According to ML-DFT (r2SCAN), Na3Y3PaS8 (R-3m) has an ε<sub>elec</sub> from r2SCAN of 4.85.